Neural-network predictions for known or invented materials (not first-principles results).

With ML-HSE06, we obtain for Ca6B2As3N3 (Cm) an estimated electronic band gap of 1.74 eV.
Calculations on MgZnSe4 (P21/c) with ML-HSE06 yield an estimated electronic band gap of 1.88 eV.
With ML-HSE06, we obtain for YTaF8 (P2_1) an estimated electronic band gap of 7.60 eV.
Calculations on HgGa2PSe2 (I-4m2) with ML-HSE06 with spin-orbit coupling yield an estimated electronic band gap of 0.70 eV.
Calculations on Tl2UPu2S6 (C2/m) with ML-HSE06 yield an estimated electronic band gap of 1.87 eV.
Calculations on KCs3Se2 (P-3m1) with ML-HSE06 yield an estimated electronic band gap of 2.82 eV.
Calculations on Ba2Ti3O8 (C2/m) with ML-HSE06 yield an estimated electronic band gap of 4.33 eV.
With ML-HSE06, we obtain for YSc4S6 (Cmmm) an estimated electronic band gap of 0.00 eV.
Calculations on Ge5OSe4 (Pnma) with ML-HSE06 yield an estimated electronic band gap of 1.21 eV.
With ML-HSE06, we obtain for Lu2W3O12 (Ia-3d) an estimated electronic band gap of 6.21 eV.
With ML-HSE06, we obtain for La3Lu3TaNbO14 (Cmcm) an estimated electronic band gap of 4.38 eV.
With ML-QSGW, we obtain for Ti3GeO8 (P-4m2) an estimated electronic band gap of 5.06 eV.
With ML-HSE06, we obtain for SrSbO2Br (P2_1/m) an estimated electronic band gap of 4.06 eV.
Calculations on CaSbO2Cl (Cmcm) with ML-G0W0 with spin-orbit coupling yield an estimated electronic band gap of 5.10 eV.
Calculations on Ca2AlNiO6 (C2/m) with ML-HSE06 yield an estimated electronic band gap of 0.57 eV.
Calculations on Ba8Zn4V3SbS20F4 (P1) with ML-HSE06 yield an estimated electronic band gap of 2.08 eV.